These calculated values have been blurred a little, so none is exact

Ga on the Zr sublattice and one Ga atom in place of a host Zr atom side by side in monoclinic ZrO2 (P21/c) was studied in approximate HSE06, where its complex binding energy, Ga_Zr(-1) + Ga_Zr(-1) → Ga_Zr–Ga_Zr(-2) equals 0.32 eV.